| formula | functional | remark | result |
|---|---|---|---|
| Au dissolved in Ti at 900 K | ML-r²SCAN | - | free energy of segregation to grain boundaries -0.33 eV |
| amorphous SiO2/HfO2 with a dipole layer of Bi oxide | ML-r²SCAN | a learned potential made the glass; this method failed a lab check; the HfO2 is largely crystalline | threshold shift -0.719 V |